At the ML-r²SCAN level, amorphous Bi2O3-Y2O3-ZrO2 (38 mol% Y2O3 and 14.8 mol% ZrO2, balance Bi2O3) (remark: a learned potential made the glass) shows a static k value of 21.9.
At the ML-HSE06 on a learned potential's paths level, O diffusion via vacancies in Ca4Hf3TiO12 in I4mm, #107 (ion charge: -2, path: the easiest) shows a diffusion barrier of 0.63 eV.
According to ML-r²SCAN, Pd2W4Si5 in Ibam, #72 has a Drude plasma energy ħΩ_p of 2.45 eV.
According to ML-r²SCAN, Rb2KTiOF5 in P-4m2, #115 has an estimated bandgap of 4.48 eV.
At the ML-r²SCAN level, Ti2VBi in P-1, #2 shows a Drude plasma energy ħΩ_p of 1.74 eV.
At the ML-r²SCAN level, BaLa3Mn4O10 in Cc, #9 shows a high-frequency dielectric constant of 6.45.
At the ML-r²SCAN level, a film of CoSi2 on BAs (001) shows an interface energy per unit area of 1.48 J m⁻².
At the ML-r²SCAN level, Zn4Sb2IrPt in P4/mmm, #123 shows a Drude plasma energy ħΩ_p of 5.19 eV.